the silicon–a-Sn₀.₉Zr₀.₁O₂ interface was studied in ML-r2SCAN with hybrid band edges (remark: a learned potential made the glass; this method failed a lab check), where its CBO (Sn₀.₉Zr₀.₁O₂ minus Si) equals -1.20 eV.
Within ML-r2SCAN with hybrid band edges, amorphous Si0.6Ca0.4O1.6 on monolayer WSe2 (remark: a learned potential made the glass; this method failed a lab check) is found to have a CBO (Si₀.₆Ca₀.₄O₁.₆ minus WSe₂) of 2.36 eV.
amorphous La0.7B0.3O1.29N0.14 on GaN was studied in ML-r2SCAN with hybrid band edges (remark: a learned potential made the glass; this method failed a lab check), where its CBO (La₀.₇B₀.₃O₁.₂₉N₀.₁₄ minus GaN) equals 1.91 eV.
amorphous Al0.5Si0.5O0.7N0.7 on InGaAs2 was studied in ML-r2SCAN with hybrid band edges (remark: a learned potential made the glass; this method failed a lab check), where its CBO (Al₀.₅Si₀.₅O₀.₇N₀.₇ minus InGaAs₂) equals 3.18 eV.
Within ML-r2SCAN with hybrid band edges, the ML molybdenum ditelluride–a-Al₂Ba₂O₅ interface (remark: a learned potential made the glass; this method failed a lab check) is found to have a CBO (Al₂Ba₂O₅ minus MoTe₂) of 2.81 eV.
Within ML-r2SCAN with hybrid band edges, the gallium nitride–a-Tm₀.₈Mg₀.₂O₁.₄ interface (remark: a learned potential made the glass; this method failed a lab check; 4f levels left out) is found to have a CBO (Tm₀.₈Mg₀.₂O₁.₄ minus GaN) of 1.35 eV.
the 4H-SiC–a-Ti₀.₇Zn₀.₃O₁.₇ interface was studied in ML-r2SCAN with hybrid band edges (remark: a learned potential made the glass; this method failed a lab check), where its CBO (Ti₀.₇Zn₀.₃O₁.₇ minus 4H-SiC) equals -0.23 eV.
Within ML-r2SCAN with hybrid band edges, the gallium nitride–a-Zr₀.₆Ho₀.₄O₁.₈ interface (remark: a learned potential made the glass; this method failed a lab check; 4f levels left out) is found to have a CBO (Zr₀.₆Ho₀.₄O₁.₈ minus GaN) of 1.44 eV.
the silicon–a-Ta₀.₉P₀.₁O₂.₄ interface was studied in ML-r2SCAN with hybrid band edges (remark: a learned potential made the glass; this method failed a lab check), where its CBO (Ta₀.₉P₀.₁O₂.₄ minus Si) equals 0.68 eV.
the gallium nitride–a-Hf₀.₈Pr₀.₂O₁.₉ interface was studied in ML-r2SCAN with hybrid band edges (remark: a learned potential made the glass; this method failed a lab check; 4f levels left out), where its CBO (Hf₀.₈Pr₀.₂O₁.₉ minus GaN) equals 1.83 eV.
Within ML-r2SCAN with hybrid band edges, the gallium nitride–a-Si₀.₇Lu₀.₃O₁.₃₅N₀.₃₄ interface (remark: a learned potential made the glass; this method failed a lab check) is found to have a CBO (Si₀.₇Lu₀.₃O₁.₃₅N₀.₃₄ minus GaN) of 2.88 eV.
the SiGe₃–a-Al₀.₈Si₀.₂O₀.₆₄N₀.₆₄ interface was studied in ML-r2SCAN with hybrid band edges (remark: a learned potential made the glass; this method failed a lab check), where its CBO (Al₀.₈Si₀.₂O₀.₆₄N₀.₆₄ minus SiGe₃) equals 2.03 eV.
Within ML-r2SCAN with hybrid band edges, the indium phosphide–a-Si₀.₉Hf₀.₁O₂ interface (remark: a learned potential made the glass; this method failed a lab check) is found to have a CBO (Si₀.₉Hf₀.₁O₂ minus InP) of 4.41 eV.
the SiGe–a-NdTaO₄ interface was studied in ML-r2SCAN with hybrid band edges (remark: a learned potential made the glass; this method failed a lab check; 4f levels left out), where its CBO (NdTaO₄ minus SiGe) equals 1.79 eV.
Within ML-r2SCAN with hybrid band edges, amorphous Lu0.9Ti0.1O1.55 on GaN (remark: a learned potential made the glass; this method failed a lab check) is found to have a CBO (Lu₀.₉Ti₀.₁O₁.₅₅ minus GaN) of 1.46 eV.
Within ML-r2SCAN with hybrid band edges, amorphous Hf0.9Ti0.1O2 on Ge (remark: a learned potential made the glass; this method failed a lab check) is found to have a CBO (Hf₀.₉Ti₀.₁O₂ minus Ge) of 2.30 eV.